Predictions of a model fitted to DFT (not calculations):

- cubic BAs (110)/trigonal BaSb₂O₆ (10-11): ML-r2SCAN+rVV10 (remark: this method failed a lab check) work of interfacial separation 1.48 J m-2
- cubic NaCl (100)/AlB2-type YSi₂ (10-10): ML-r2SCAN+rVV10 (remark: this method failed a lab check) work of interfacial separation 0.33 J m-2